Machine-learning estimates, not calculations

RuAl(110) on GaN(10−10) (wurtzite structure) by surrogate r2SCAN+rVV10 (remark: this method failed its lab check) => separation work 2.41 J m⁻²
tetragonal CuAl₂ (110) on a TaN (101̄1) (P6̄m2) substrate by surrogate r2SCAN+rVV10 => ideal work of separation (W_sep) 3.28 J m⁻²